Crystal & Space group & Method & Result \\
\hline
CaTi$_2$Ir$_3$ & #63 & ML-r2SCAN & resistivity times mean free path along best axis 12.3 ×10⁻¹⁶ Ω m² \\
NaCsO & #7 & ML-r2SCAN & electron mass (along c) 0.43 m_e \\